Estimates for ideal, clean interfaces

P4/mbm Hf3Ge2(110)/Pm-3m CsBr(110) junction by ML-predicted r2SCAN+rVV10 (remark: this method failed a lab check: work of separation) => work of interfacial separation 0.72 J m⁻²
Pm-3m TmIn3(100)/Fm-3m LaN(100) junction by ML-predicted r2SCAN+rVV10 (remark: this method failed a lab check: work of separation) => work of interfacial separation 1.28 J m⁻²